Values estimated by a neural network for known or invented materials:

ML-r²SCAN with HSE06 band edges run on film of Nb3Pb on InGaAs2(110) (remark: this method failed a lab check) finished: electron barrier = -0.1 eV
ML-r2SCAN meta-GGA run on amorphous SiO2/HfO2 gate stack with 50% Al–50% Li oxide dipole layer (remark: a learned potential made the glass; this method failed a lab check; the HfO2 is largely crystalline) finished: threshold shift = -0.51 V
ML-r²SCAN+rVV10 run on In(101)/C-terminated Ti3AlC(111) (antiperovskite type) (remark: this method failed a lab check) finished: work of separation = 2.1 J/m²
ML-r²SCAN+rVV10 run on Mn2VHg intermetallic (space group P4/mmm, No. 123), (1 0 2) surface plane finished: work function = 4.4 eV
ML-r²SCAN with HSE06 band edges run on RhAs on GaAs(110) (remark: this method failed a lab check) finished: electron barrier = 0.7 eV
ML-HSE06 hybrid DFT run on BaLiAl2ReSiRh (space group P-4) finished: estimated band gap = 0.0 eV
ML-r²SCAN with HSE06 band edges run on CaGaBO3F2 (space group P63/m, No. 176), Ca-site vacancy (VCa), growth conditions most conducive to defect formation (remark: further charges may be stable) finished: formation energy with Fermi level in mid gap = 1.2 eV
ML-r2SCAN meta-GGA run on Bi4V2O11 (space group P-1) finished: estimated band gap = 2.5 eV